Estimates for ideal, clean interfaces

Pnma PdSi(011) on P63/mmc Lu(10-10) was studied in ML-r²SCAN+rVV10, where its ideal work of separation (W_sep) equals 4.1 J/m².

Within ML-r²SCAN+rVV10, a TiB2(10-11) (P6/mmm)/LuIr2(110) (Fd-3m) stack is found to have an ideal work of separation (W_sep) of 4.3 J/m².

Within ML-r²SCAN+rVV10, an Au(100) (Fm-3m)/Ti3Al(0001) (P6_3/mmc) stack is found to have an ideal work of separation (W_sep) of 4 J/m².

Within ML-r²SCAN+rVV10, P63/mmc V2GaC(10-10) on Pnma BaCeO3(001) (remark: this method failed a lab check: work of separation) is found to have an ideal work of separation (W_sep) of 1.4 J/m².

P21/c Ag2SiS3(001) on F-43m YPtSb(100) was studied in ML-r²SCAN+rVV10, where its ideal work of separation (W_sep) equals 1.3 J/m².

Within ML-r²SCAN+rVV10, F-43m BP(110) on I4/mmm Ca4Sb2O(001) is found to have an ideal work of separation (W_sep) of 0.8 J/m².

Within ML-r²SCAN+rVV10, a PtGe(101) (Pnma)/CuInSe2(110) (I-42d) stack (remark: this method failed a lab check: work of separation) is found to have an ideal work of separation (W_sep) of 1.2 J/m².

Within ML-r²SCAN+rVV10, Bi(0001) on WB(112) (α-MoB structure) (remark: this method has passed no lab check, and failed one on pairs that react) is found to have a separation work of 1 J/m².